formula & symmetry & case & method & remark & result \\
\hline
SnTaRu2 & Fm-3m & (110) surface & ML-r²SCAN+rVV10 & - & electron work function 4.58 eV \\
TiIr3 on AlGaN2(0001) & - & - & ML-r²SCAN with HSE06 band edges & this method failed a lab check & n-type SBH 2.00 eV \\
monoclinic C₁₂H₁₀N₄O₆ & C2/c & - & ML-HSE06 & - & electronic dielectric constant 3.06 \\
C & P63/mmc & dilute Te solute on C's site & ML-r²SCAN+rVV10 & - & E_sol relative to the pure solute element 5.02 eV \\
monoclinic Cs₂ThUN₄ & P2/m & - & ML-r2SCAN & - & average electron effective mass 1.48 mₑ \\
interface between Hf₂Au and InAlAs₂(001) & - & - & ML-r²SCAN with HSE06 band edges & this method failed a lab check & n-type SBH 0.43 eV \\
InSe(0001) [P6₃/mmc]/orthorhombic LaGaO₃(100) junction & - & - & ML-r²SCAN+rVV10 & this method failed a lab check & work of separation per unit area 0.35 J m-2 \\
Im-3m W(111) on P-4m2 Ga2AsP(100) [zincblende (110)], fit 2 & - & - & ML-r²SCAN+rVV10 & this method failed a lab check & work of separation per unit area 3.15 J m-2 \\